Output of a DFT surrogate for materials that may not exist

## Ti5C4As in P6_3/mmc
ML-r2SCAN results
incompressibility: 224 GPa

## K3As3O4(OH)4·2H2O in Cmc2_1
ML-r2SCAN results
electron effective mass m*: 1.04 m₀

## amorphous B75Hf18Si7 oxynitride with 50% N
ML-r2SCAN+rVV10 results
remark: a learned potential made the glass
formation energy: -1.86 eV per atom

## BaCa2As2 in P-3m1
ML-r2SCAN+rVV10 results
direction-averaged phonon thermal conductivity of the isotopically pure crystal at 300 K from the Boltzmann transport equation with r2SCAN: 3.8 W m⁻¹ K⁻¹

## Pt3Si contact to CdTe(001)
ML-r2SCAN results
energy per unit interface area: 0.74 J m⁻²

## melt-quenched amorphous Al0.72La0.17B0.11O1.5
ML-r2SCAN with HSE06's shift results
remark: a learned potential made the glass; this method failed a lab check
estimated optical gap E_opt from Tauc extrapolation: 6.36 eV

## Li2Pt(IO3)6 in P3, C_O
ML-HSE06 results
remark: further charges may be stable
ε(+1/0) − E_v: 2.35 eV

## Ti4Ga2Fe2Ni5Rh9 in P4/mbm
ML-r2SCAN results
incompressibility: 220 GPa

## Ba4Al4Ga2SeO12 in P1, (111) surface
ML-r2SCAN+rVV10 results
IP: 4.15 eV

## Ga2Al2Ir2O9 in Pbam, 300 K
ML-r2SCAN results
κ_L (isotopically pure): 17.1 W m⁻¹ K⁻¹

## Nb3Sb contact to AlGaN2(000-1)
ML-r2SCAN with HSE06 band edges results
remark: this method failed a lab check
n-type Schottky barrier: 1.58 eV

## PdGa3(NO2)4(NO3)16 in P1
ML-r2SCAN+rVV10 results
hole mass: 22.8 m₀